Moreover, Ti3Si0.59Ge0.41C2 has an ML-estimated shear modulus of 129 GPa.

Hi all, just a reminder that the ML-estimated rigidity of Cu2Sn is 41.7 GPa.